Task: estimate the ML-DFT-HSE06 result for Rb4Zn3O5 [C2/c].
Answer: predicted band gap Eg 3.1 eV

Task: estimate the ML-DFT-HSE06 result for MgRe2N4 [Pnnm].
Answer: predicted band gap Eg 1.1 eV

Task: estimate the ML-DFT-HSE06 result for Li2HfReO6 [I4/m].
Answer: predicted band gap Eg 0.6 eV

Q: What does ML-DFT-HSE06 give for Sr4Lu2O7 [Iba2]?
A: The predicted band gap Eg is 4.1 eV.

Q: What does ML-DFT-HSE06 give for Li2ScSnSe4 [P2/m]?
A: The predicted band gap Eg is 0.0 eV.

Q: What does ML-DFT-HSE06 give for Ag2GaTe [Cmcm]?
A: The predicted band gap Eg is 0.0 eV.

Task: estimate the ML-DFT-HSE06 result for Rb2HfBr2F4 [I4/mmm].
Answer: predicted band gap Eg 6.3 eV

Task: estimate the ML model of an optimally tuned hybrid with spin-orbit coupling result for CaMg2N2 [P-3m1].
Answer: predicted band gap Eg 3.7 eV

Q: What does ML-DFT-HSE06 give for TlAl15Sn8O32 [P1]?
A: The predicted band gap Eg is 3.1 eV.

Q: What does ML-evGW0 give for LiSrAsO4 [Cm]?
A: The predicted band gap Eg is 7.7 eV.

Q: What does ML-DFT-HSE06 give for CsBCr2O8 [P-3m1]?
A: The predicted band gap Eg is 3.8 eV.

Task: estimate the ML-HSE06+D3 result for YBi2O4Br [P4/mmm].
Answer: predicted band gap Eg 2.3 eV

Task: estimate the ML-DFT-HSE06 result for Ta2MoTe2S4 [P3m1].
Answer: predicted band gap Eg 0.0 eV

Task: estimate the ML-DFT-HSE06 result for La4PuGe2B4O19 [P1].
Answer: predicted band gap Eg 2.7 eV

Q: What does ML-HSE06+D3 give for AlGaB2Se3S3 [Cmc2_1]?
A: The predicted band gap Eg is 2.8 eV.

Task: estimate the ML-G0W0 with spin-orbit coupling result for NaCdInSe3 [C222_1].
Answer: predicted band gap Eg 2.4 eV

Task: estimate the ML-DFT-HSE06 result for Rb3TlO3 [C2/m].
Answer: predicted band gap Eg 2.8 eV

Q: What does ML-DFT-HSE06 give for PdCrAsO6 [P42nm]?
A: The predicted band gap Eg is 1.5 eV.

Q: What does ML-DFT-HSE06 give for BaNi2Ge2Se7 [I4/mcm]?
A: The predicted band gap Eg is 1.9 eV.

Task: estimate the ML-DFT-HSE06 result for Rb2PaNpN4 [P-1].
Answer: predicted band gap Eg 2.2 eV

Task: estimate the ML-DFT-HSE06 result for LiZnGaF6 [P-31c].
Answer: predicted band gap Eg 7.6 eV

Task: estimate the ML-DFT-HSE06 result for Sr8Zn3InSnPd3 [P2_1/m].
Answer: predicted band gap Eg 0.0 eV

Q: What does ML-DD-r²SCANH with spin-orbit coupling give for PdNb2O6 [P21/c]?
A: The predicted band gap Eg is 2.5 eV.

Task: estimate the ML-DFT-HSE06 result for CsScAg4Te8 [P2_1/m].
Answer: predicted band gap Eg 0.3 eV

Task: estimate the ML-DFT-HSE06 result for K2Ta4Cl8O7 [P-3].
Answer: predicted band gap Eg 4.3 eV

Q: What does ML-DFT-HSE06 give for Te7SeS8O32 [Pbcn]?
A: The predicted band gap Eg is 4.1 eV.

Q: What does ML-DFT-HSE06 give for Be2PtO3 [R32]?
A: The predicted band gap Eg is 1.9 eV.

Task: estimate the ML-DFT-HSE06 result for AlPb10Ge4SbO32 [Cm].
Answer: predicted band gap Eg 1.0 eV

Task: estimate the ML-G0W0 with spin-orbit coupling result for Sn2TeO [P2_1/m].
Answer: predicted band gap Eg 0.8 eV

Task: estimate the ML-DFT-HSE06 result for BaSrFeSbO6 [P2_1].
Answer: predicted band gap Eg 3.3 eV

Task: estimate the ML-DFT-HSE06 result for MgSb2F12 [P1].
Answer: predicted band gap Eg 7.0 eV

Q: What does ML-DD-RSH-CAM with spin-orbit coupling give for K2Sc2NpSe6 [C2/m]?
A: The predicted band gap Eg is 2.8 eV.